# Learned estimates of DFT results for real and hypothetical materials (not simulated directly)

Q: What does ML-r2SCAN give for the (100) surface of NaSrSnNbO<sub>6</sub> (space group P4/nmm)?
A: The E<sub>vac</sub> − E<sub>VBM</sub> is 5.98 eV.

Q: What does ML-r2SCAN give for melt-quenched amorphous Si–Sc–Al–O–N (27.2 at.% Si, 6.7 at.% Sc, 3.3 at.% Al, 49.6 at.% O and 13.2 at.% N) (remark: a learned potential made the glass)?
A: The ΔE<sub>form</sub> is -2.61 eV per atom.

Q: What does ML-r2SCAN+U give for the (01-11) surface of Li<sub>2</sub>CoO<sub>2</sub>F (space group P-3m1) (from the bulk band edges)?
A: The E<sub>vac</sub> − E<sub>VBM</sub> is 5.40 eV.

Q: What does ML-r2SCAN+rVV10 give for amorphous Ta47Hf27N26 oxide (remark: a learned potential made the glass)?
A: The per-atom formation energy is -2.93 eV per atom.

Q: What does ML-r2SCAN give for CsLiBr<sub>2</sub> (space group Cmcm)?
A: The r2SCAN-calculated ε<sub>inf</sub> is 2.73.

Task: estimate the ML-r2SCAN+rVV10 result for B2 HoHg(110) covered by cubic PbS(100) (remark: this method failed a lab check).
Answer: W<sub>sep</sub> 1.64 J/m²

Q: What does an ML model of a learned potential give for melt-quenched amorphous SiAsSbTeSe (atomic ratio Si:As:Sb:Te:Se = 21:18:5:16:40)?
A: The ρ is 3.93 g/cc.

Q: What does ML-r2SCAN+rVV10 give for H34C30Br11N5 (space group P21/m)?
A: The shear modulus of elasticity is 5.4 GPa.

Task: estimate the ML-r2SCAN+rVV10 result for melt-quenched amorphous Hf–Al–Ta–O (14.2 at.% Hf, 14.2 at.% Al, 6.2 at.% Ta and 65.3 at.% O) (remark: a learned potential made the glass).
Answer: per-atom formation energy -3.40 eV per atom

Task: estimate the ML model of the study of a defect (r2SCAN, against HSE06's band edges) result for a substitutional O impurity at the S site in Mg<sub>2</sub>ZnS<sub>3</sub> (space group Cc) (remark: further charges may be stable).
Answer: defect formation energy (DFE) with E<sub>F</sub> at the center of the band gap, under defect-favoring growth conditions 0.99 eV

Q: What does ML-r2SCAN give for NaScTi2O6 (space group P4/m)?
A: The static dielectric constant is 18.1.

Q: What does ML-r2SCAN+rVV10 with HSE06 band edges give for a cubic PbS(110)/trigonal CdAs<sub>2</sub>O<sub>6</sub>(10-10) junction?
A: The valence band lineup (PbS measured from CdAs<sub>2</sub>O<sub>6</sub>) is 4.08 eV.

Q: What does ML-HSE06 give for Rb<sub>3</sub>Ga(PO<sub>4</sub>)<sub>2</sub> (space group P-3m1)?
A: The ε<sub>inf</sub> is 2.61.

Q: What does ML-HSE06 with spin–orbit coupling give for Al0.375Ga0.625As0.375P0.625/GaP on GaAs(001) (remark: this method failed a lab check)?
A: The conduction band lineup (GaP measured from Al<sub>0.375</sub>Ga<sub>0.625</sub>As<sub>0.375</sub>P<sub>0.625</sub>) is -0.09 eV.

Q: What does ML-r2SCAN, quasi-harmonic to first order give for CdTi2O5 (space group Cmcm)?
A: The average linear CTE at 300 K (r2SCAN) is 5.1 10⁻⁶/K.

Q: What does ML-r2SCAN give for an YGa<sub>2</sub>/BAs(001) Schottky junction?
A: The energy per unit interface area is 0.34 J/m².

Q: What does ML-r2SCAN+rVV10 give for melt-quenched amorphous Bi–Zr–O (21 at.% Bi, 15.8 at.% Zr and 63.2 at.% O) (remark: a learned potential made the glass)?
A: The E-modulus is 70 GPa.

Q: What does ML-r2SCAN+rVV10 give for the (110) surface of HgGe<sub>2</sub>O<sub>5</sub> (space group P-1)?
A: The E<sub>vac</sub> − E<sub>VBM</sub> is 7.44 eV.

Q: What does ML-r2SCAN, quasi-harmonic to first order give for C<sub>6</sub>H<sub>11</sub>O<sub>5</sub>N (space group P1)?
A: The average linear CTE at 300 K (r2SCAN) is 20.6 10⁻⁶/K.

Q: What does ML-r2SCAN give for Ba<sub>6</sub>AsAgAu<sub>2</sub> (space group R3)?
A: The predicted E<sub>gap</sub> is 0.00 eV.

Q: What does ML-r2SCAN give for Hf8Sb (space group I4/mmm)?
A: The predicted E<sub>gap</sub> is 0.00 eV.

Q: What does ML-HSE06 give for the (011) surface of Y<sub>2</sub>Se<sub>2</sub>Te (space group Immm) (from the bulk band edges)?
A: The E<sub>vac</sub> − E<sub>VBM</sub> is 5.95 eV.

Task: estimate the ML-r2SCAN result for Er<sub>2</sub>Ni<sub>2</sub>Pb (space group Cmmm).
Answer: shear modulus of elasticity 33.0 GPa

Task: estimate the ML-r2SCAN result for a neutral N vacancy in Ca4In2N (space group I41/amd) (N-rich).
Answer: formation energy 3.16 eV